Surrogate-model predictions

Crystal	Functional	Interfacial work of separation [J/m^2]
tetragonal NbTe₄ (110)/tetragonal Ti₅Se₄ (100) interface	surrogate r²SCAN+rVV10	1.06